Surrogate-model predictions

Task: estimate the ML-HSE06 result for the nearest-neighbour configuration of Si at a site normally held by C and one F atom in place of a host Si atom in 4H-SiC (remark: shallow levels aren't counted).
Answer: transition level above valence band (+1/0) 1.88 eV

Q: What does ML-estimated HSE06 give for the nearest-neighbour configuration of a single Ni atom replacing Al and the O_i defect in 2H-AlN (remark: shallow levels aren't counted)?
A: The -3/-4 ionization level above the VBM is 5.45 eV.

Q: What does estimated HSE06 give for the Cu_i-Cu_i pair in monoclinic HfO2 (P21/c) (remark: shallow levels aren't counted)?
A: The transition level above valence band (0/-2) is 5.13 eV.

Q: What does ML-HSE06 give for Au substituting for Si paired with a Cl interstitial in diamond cubic Si (remark: shallow levels aren't counted)?
A: The thermodynamic +1/0 level above the valence band is 0.28 eV.

Task: estimate the surrogate HSE06 result for a nearest-neighbor pair of a Zr_Al substitution and a Si_Al substitution in theta-Al2O3 (remark: shallow levels aren't counted).
Answer: thermodynamic -1/-2 level above the valence band 6.32 eV

Task: estimate the surrogate HSE06 result for As on Te's site next to I on Te's site in zinc-blende CdTe (remark: shallow levels aren't counted).
Answer: ε(+2/0) − E_V 0 eV

Task: estimate the ML-predicted HSE06 result for the nearest-neighbour pair of N at an interstitial site and the Ga_i defect in wurtzite GaN (remark: shallow levels aren't counted).
Answer: location of ε(+3/+2) above the valence band edge 0.34 eV

Q: What does ML-predicted HSE06 give for Be substituting for Y immediately neighbouring N substituting for O in cubic Y2O3 (Ia-3) (remark: shallow levels aren't counted)?
A: The ε(+4/+3) − E_V is 0.58 eV.

Q: What does ML-predicted HSE06 give for La on In's site next to N on O's site in InGaZnO4 (P2/m) (an ordered alloy) (remark: shallow levels aren't counted)?
A: The +5/+4 charge-state transition energy above the VBM is 0.24 eV.

Task: estimate the ML-HSE06 result for the first-neighbour pair formed by one Li atom in an interstitial position and one P atom in place of a host O atom in β-Ga2O3 (remark: shallow levels aren't counted).
Answer: location of ε(+4/+2) above the valence band edge 1.47 eV

Q: What does ML-predicted HSE06 give for Mg on C's site next to Sb on C's site in C (Fd-3m) (remark: shallow levels aren't counted)?
A: The (0/-1) level measured from the valence band maximum is 3.69 eV.

Q: What does ML-estimated HSE06 give for the 1NN complex of a single Se atom replacing O with the Ga_Hf substitutional defect in HfZrO4 (Pc) (an ordered alloy) (remark: shallow levels aren't counted)?
A: The energy of the +7/+5 transition above the valence band top is 0.66 eV.

Q: What does ML-HSE06 give for the first-neighbour pair formed by N at a site normally held by O and the Ni-on-Zr substitution in monoclinic ZrO2 (remark: shallow levels aren't counted)?
A: The -1/-3 level, VBM-referenced is 2.65 eV.

Q: What does ML-estimated HSE06 give for Ga on Si's site next to Li on Si's site in α-quartz SiO2 (remark: shallow levels aren't counted)?
A: The transition level for +1/0 relative to the VBM is 1.24 eV.

Q: What does estimated HSE06 give for a complex of I on the Si site and Sb substituting for Si in zinc-blende SiGe (an ordered alloy) (remark: shallow levels aren't counted)?
A: The E(+1/0) − E_VBM is 0.79 eV.

Q: What does ML-predicted HSE06 give for the Ca_In substitutional defect as a nearest neighbour of Na substituting for In in bixbyite In2O3 (remark: shallow levels aren't counted)?
A: The (+1/0) level measured from the valence band maximum is 0.41 eV.

Task: estimate the ML-predicted HSE06 result for the As_N-B_N pair in h-BN (P63/mmc) (remark: shallow levels aren't counted).
Answer: transition level above valence band (+2/+1) 0.52 eV

Task: estimate the ML-HSE06 result for C on As's site next to Cl on As's site in zinc-blende GaAs (remark: shallow levels aren't counted).
Answer: ε(+1/0) − E_V 1.18 eV

Task: estimate the ML-HSE06 result for Ti replacing a Sn atom next to the O vacancy in rutile SnO2 (P42/mnm) (remark: shallow levels aren't counted).
Answer: +1/0 level relative to the VBM 2.71 eV

Q: What does surrogate HSE06 give for the Mo vacancy paired with As at a site normally held by Mo at nearest-neighbour distance in 2H-MoS2 (remark: shallow levels aren't counted)?
A: The 0/-1 thermodynamic level (from VBM) is 0.27 eV.

Q: What does ML-predicted HSE06 give for Be substituting for Si next to the Ge-on-Si substitution in beta-Si3N4 (P63/m) (remark: shallow levels aren't counted)?
A: The transition level above valence band (-2/-4) is 5.49 eV.

Task: estimate the ML-predicted HSE06 result for a Zr_Sr substitution beside In at a Ti site in antiferrodistortive SrTiO3 (remark: shallow levels aren't counted).
Answer: energy of the +1/0 transition above the valence band top 3.24 eV